ML-r²SCAN and PBEsol+U gives TlMnAs3O6 (space group P31c, No. 159) an elastic constant (C12) of 25 GPa.
ML-r²SCAN+rVV10 gives ordered K2CdSi0.25Ge0.75TeSe3 (space group Cm, No. 8) a transverse sound speed of 1.58 km/s.